{"formula": "Hf2TiNi9", "sg": "P4/mmm", "xc": "ML-r²SCAN", "colour CIELAB (L*)": 83.9}